{"compound": "Ba₇Sr₂IrPt₆ intermetallic", "space_group": "R3m, rhombohedral", "method": "ML-r2SCAN+rVV10", "formation energy with spin-orbit coupling [eV/atom]": -0.62}
{"compound": "iron zinc germanide (Fe₈ZnGe₂)", "space_group": "C2/m, monoclinic", "method": "ML-r2SCAN", "highest plasma frequency [eV]": 5.15}
{"compound": "yttrium nitride (YN)", "space_group": "P6₃/mmc, hexagonal", "method": "ML-r2SCAN", "distance to the next conduction band [eV]": 1.63}
{"compound": "PbCd2S3", "space_group": "Imm2", "method": "ML-r2SCAN", "largest longitudinal e [C/m²]": 0.74}